ML estimates for known or invented materials (not simulated directly):

ML-r2SCAN+rVV10 predicts that SnS2(110) surface (Ibam) has an E_surf of 0.12 J/m². ML-DFT-r2SCAN predicts that IrAl on amorphous Al2O3 (remark: a learned potential made the glass; this method failed a lab check) has an effective work function of 4.17 eV. ML-r2SCAN+rVV10 with HSE06 band edges predicts that monolayer WSSe (Se side down) on ZrSiS (remark: this method failed a lab check) has an E_c − E_F at the interface of 1.56 eV. ML-r2SCAN+rVV10 predicts that Pnma Ni2Si(100) on F-43m CdS(110) (remark: this method failed a lab check) has a work of separation of 1.63 J/m².